Estimates, from a fitted model

Columns: ML-estimated static relative permittivity; ML-estimated modulus of rigidity [gigapascals]
Rb3Sb3(BO6)2, 11.7 51
Pb0.9Ru0.1Se, 159 21
Be2 Dy2 O7 Si1, 10.6 90
Mg0.49Fe0.51O, 12.7 78
Mn1 Mo1 O6 Te1, 14.4 28
Nb4 S11 Sr1, 29.4 27
Br1 F1, 4.59 6.0
Bi1 Ca2 O6 Ta1, 55 63
Na1 O4 V1 Zn1, 8.1 29
Fe2.96Ti0.04O4, 24.0 59
Al0.77B0.23N, 9.6 140
Ca3 La1 O12 Ta3, 31.0 72
PbTi0.66Hf0.34O3, 293 45
Br3 Gd1 H6 Mg3 O6, 7.7 23
H2 O6 Te1 Ti1 (#62), 19.1 47
Bi1 Li1 Mo2 O6, 28.6 62